At the ML-DFT-HSE06 level, the (11-1) surface of K7Hf9BrO27 (C2/m) (from the bulk band edges) shows an ionization energy of 5.51 eV. At the ML-RPBE level, the (001) surface of VCoPd (I4mm) shows an adsorption energy of H by RPBE of -0.09 eV. At the ML-DFT-r2SCAN level, Ba4CoAg9H3N3 (P-3) shows a plasma frequency of 2.42 eV. According to ML-r2SCAN and r2SCAN+rVV10, silver thiophosphate (P-43n) has an electronic permittivity of 6.61. At the ML-r2SCAN+rVV10 level, C11H15F6NO3 (P21) shows an electron effective mass of 7.5 electron masses. At the ML-r2SCAN with HSE06's shift level, amorphous Si87Nb11Mg2 oxide (remark: a learned potential made the glass; this method failed a lab check) shows an estimated Tauc gap of 5.01 eV. According to ML-r2SCAN+rVV10, amorphous Ti66Ca20Zr9Al5 oxide (remark: a learned potential made the glass) has a formation energy of -3.38 eV/atom. According to ML-r2SCAN, quasi-harmonic to first order, BeFe2O4 (Pnma) has a mean linear thermal expansion at 300 K by r2SCAN of 7.3 10⁻⁶/K. At the ML-DFT-r2SCAN level, V5MoN6 (P-62m) shows a formation energy of -1.18 eV per atom. At the ML-r2SCAN+rVV10 level, cubic TaN (100)/ScAlN2 (110) [wurtzite (10-10)] (remark: this method failed a lab check) shows a work of separation of 2.08 J/m². According to ML-r2SCAN with HSE06 band edges, a LaPd5 contact to CdS (0001) (remark: this method failed a lab check) has an electron barrier of -0.21 eV. At the ML-DFT-r2SCAN level, the (120) facet of RbK2LiGe2Si2 (P212121) shows a surface energy of 0.32 J/m². At the ML-DFT-r2SCAN level, the (001) facet of Y2Hf2O5S2 (I4/mmm) shows an ionization energy of 6.90 eV. According to ML-DFT-r2SCAN, Ge31.4Ga2.4O66.3 glass (remark: a learned potential made the glass) has a formation energy of -2.10 eV/atom. According to ML-DFT-r2SCAN, Ba3Mg4Cu3 (Immm) has a shear modulus of 11.7 GPa. According to ML-DFT-r2SCAN, a v_Sc× center in Cu12Sc4S13 (I-43m) (Sc-rich chemical potentials) has a formation energy of 6.22 eV. According to ML-HSE06 with spin–orbit coupling, the In0.4375Ga0.5625As/In0.1875Al0.4375Ga0.375Sb heterojunction, strained to GaAs (001) (remark: this method failed a lab check) has an electron barrier from the first layer into the second of 0.41 eV. At the ML-r2SCAN+rVV10 level, Na2S5 (110)/Te (10-10) (remark: this method failed a lab check) shows a work of separation of 0.25 J/m². At the ML model of a learned potential level, Si15.5La11.8Al9.6O63.1 glass shows a density of 3.88 g/cm³. According to ML-DFT-r2SCAN, amorphous Sr65Ge35 oxide (remark: a learned potential made the glass) has a formation energy of -2.78 eV/atom. At the ML-HSE06 with spin–orbit coupling level, the Al0.3125Ga0.6875As/GaP0.5625Sb0.4375 heterojunction, strained to In0.277Al0.723As (110) (remark: this method failed a lab check) shows a hole barrier from the first layer into the second of -0.35 eV. According to ML-DFT-r2SCAN, the (113) facet of SrLa3Ge8 (P-4m2) has a work function of 3.64 eV. At the ML-r2SCAN with hybrid band edges level, amorphous Ta0.7Al0.3O2.2 on monolayer WSe2 (remark: a learned potential made the glass; this method failed a lab check) shows an electron barrier of 0.51 eV. At the ML-DFT-r2SCAN level, an AuCr gate on a-ZrO2, with 7 interfacial O atoms per nm² (remark: a learned potential made the glass) shows a unrelaxed work of separation of 2.91 J/m².